Approximate values: calculated results with some random noise added.

The approximate HSE functional places the transition level below conduction band (+3/+2) for a nearest-neighbor V_Al–Ga_Al pair in sapphire (aluminium oxide) (remark: Ga_Al–v_Al(+3) can rearrange into a lower defect; Ga_Al–v_Al(+2) can rearrange into a lower defect; Ga_Al–v_Al can rearrange into a lower defect) at 8.09 eV.
Method: approximate r2SCAN+rVV10 with HSE06 band edges; property: electron barrier from the lower sheet into the upper; structure: a bilayer with MoTe2 on top of MoSSe; value: about -0.26 eV.
Property: hole barrier; system: bcc Mo(110) on monoclinic Li3TaO4(001) (remark: this method failed a lab check: a barrier's change between two metals on one substrate); approximate r2SCAN+rVV10 with HSE06 band edges value: 4.01 eV.
With exchange and correlation described by approximate HSE, the metastable transition level below conduction band (+1/0) for a nearest-neighbor O_i–Zr_Hf pair in baddeleyite-type hafnium dioxide is 5.4 eV.
If approximate r2SCAN+rVV10 with HSE06 band edges is used for P21/c NdCuS2(001) on Fm-3m Li2Te(110) (remark: 4f levels left out), the resulting valence offset (film less substrate) is about 0.75 eV.
System: Si on Ga's site next to a vacancy of Ga in zinc-blende GaP (F-43m) (remark: Si_Ga–v_Ga can rearrange into a lower defect); functional: approximate HSE; transition level below conduction band (0/-1): about 1.44 eV.
The approximate r2SCAN+rVV10 result for the work of separation of Ag(111) bonded to B-ended Ta2B(001) is 3.09 J/m².
Estimated binding energy (positive if they attract) (Nb_Hf(+1) + O_i(-2) → Nb_Hf–O_i(-1)) for a nearest-neighbor O_i–Nb_Hf pair in monoclinic hafnium dioxide (No. 14) (approximate HSE): about 0.45 eV.
Note that the approximate HSE transition level above valence band (+6/+5) for a nearest-neighbor N_O–Hf_La pair in hexagonal lanthanum(III) oxide (remark: the host may rearrange around Hf_La–N_O(+6); Hf_La–N_O(+6) may not be converged; Hf_La–N_O(+5) may not be converged) is 0.8 eV.
The segregation energy (from the interior of In0.5Ga0.5As) that approximate r²SCAN assigns to C incorporated on the As sublattice at the In0.5Al0.5As-on-In0.5Ga0.5As(001) interface (incorporated dose: 1.44x10^14 at/cm2) is -0.30 eV.
We consider the Σ13(320) Cu GB (variant 2) with O_i in cavity 1, for which the approximate r²SCAN segregation energy per defect is -0.63 eV.
